ML-r2SCAN meta-GGA predicts that YPt on amorphous HfO2 with 4.5 O/nm² between them (remark: a learned potential made the glass) has a work per unit area to separate the interface without relaxation of 3.66 J m⁻².
ML-r2SCAN+U predicts that CoCrTeO6 [P21212] has a hole effective mass of 7.8 mₑ.